Surrogate-model predictions

Formula & Space group & System & Theory & Remark & Result \\
\hline
α-quartz SiO2 & - & oxygen vacancy next to an extra, interstitial iron atom & estimated HSE06 & shallow levels aren't counted & transition level below conduction band (-1/-2) 0 eV \\
α-Al2O3 & - & nearest-neighbour configuration of the Li-on-Al substitution and Li substituting for Al & surrogate HSE06 & shallow levels aren't counted & charge transition level (+2/+1) below the conduction band minimum 7.72 eV \\
monoclinic HfO2 & - & complex of a missing oxygen atom and a lithium interstitial & surrogate HSE06 & - & complex binding energy for total charge 0 1.24 eV \\
zinc-blende GaSb & - & C interstitial beside Ti in place of one Ga atom & surrogate HSE06 & - & energy gain upon Ti_Ga(+1) + C_i(-2) → Ti_Ga–C_i(-1) 1.02 eV \\
NiSi & Pnma & interstitial F atom, orthorhombic & ML-r2SCAN & - & kinetic barrier to long-range diffusion 0.74 eV \\
TiO2 & P42/mnm & migration of interstitial As, rutile, charge +1 & ML-estimated r2SCAN & - & diffusion barrier 0.89 eV \\
GaN & P63mc & interstitial Ta diffusion, wurtzite, charge +1 & estimated r2SCAN & - & kinetic barrier to long-range diffusion 1.44 eV \\
hexagonal La2O3 & - & Cl_i-Na_i complex & estimated HSE06 & shallow levels aren't counted & CBM-referenced depth of ε(+2/+1) 2.87 eV \\
4H-SiC & P63mc & Mn_Si-Ti_Si pair & ML-predicted HSE06 & - & binding energy (Fermi level at the conduction band's bottom) 0.1 eV \\
β-Si3N4 & - & substitutional Ge on the Si sublattice paired with Sn substituting for Si & ML-HSE06 & - & binding energy (positive if they attract) (between neutral defects) -0.09 eV \\
rutile germanium dioxide & - & interstitial vanadium diffusion, net charge +5 & estimated DFT (r2SCAN) & - & migration barrier 0.88 eV \\
cubic CeO2 & - & Be on the Ce site paired with a Be atom occupying a Ce site & surrogate HSE06 & - & binding energy (positive if they attract) (Fermi level at mid-gap) 0.05 eV \\
zinc-blende InP & - & N interstitial [-1] & ML-r2SCAN & - & migration barrier 1.52 eV \\
wurtzite AlN & P63mc & In on Al's site next to Mg on Al's site & ML-estimated HSE06 & - & complex binding energy with E_F at mid-gap -0.05 eV \\
SiGe, ordered as zinc blende (the real alloy is random) & - & Sb at a site normally held by Ge with B on the Ge sublattice as its nearest neighbour & ML-HSE06 & - & stabilization energy of the pair in B_Ge(-1) + Sb_Ge(+1) → B_Ge–Sb_Ge(0) 0.32 eV \\
HfZrO4 & Pc & Sc on the Hf sublattice and La on the Zr sublattice on neighbouring sites, an ordered alloy & ML-estimated HSE06 & - & binding energy (positive if they attract) (Fermi level at mid-gap) -0.1 eV \\
C & Fd-3m & 1NN complex of interstitial K with the C interstitial & estimated HSE06 & - & binding energy of the neutral pair 4.23 eV \\
diamond-cubic Ge & - & P_Ge substitution paired with interstitial iron & ML-predicted HSE06 & - & binding energy (Fermi level at mid-gap) -0.04 eV \\
bulk 2H-WS2 & - & nearest-neighbour configuration of Y substituting for W and Zr substituting for W & ML-HSE06 & shallow levels aren't counted & -2/-3 level relative to the VBM 1.28 eV \\
InGaZnO4 & P2/m & Be at a site normally held by In as a nearest neighbour of one Mg atom in place of a host Zn atom, an ordered alloy & ML-predicted HSE06 & shallow levels aren't counted & +1/0 ionization level above the VBM 0.35 eV \\
diamond cubic Si & - & Cl_i interstitial paired with an O atom at an interstitial site & ML-estimated HSE06 & - & equilibrium binding energy at the conduction band's bottom 0.65 eV \\
monoclinic Ga2O3 & - & P on the O site next to an extra, interstitial Ga atom & ML-estimated HSE06 & - & binding energy of the complex formed via P_O(+3) + Ga_i(+3) → P_O–Ga_i(+6) -1.64 eV \\
wurtzite ZnO & - & Mg on Zn's site next to Sb on Zn's site & ML-estimated HSE06 & - & neutral-state association energy 0.05 eV \\
rutile SnO2 & - & Na occupying one Sn site in the first coordination shell of the Li_i defect & ML-estimated HSE06 & shallow levels aren't counted & location of ε(-1/-2) above the valence band edge 1.16 eV \\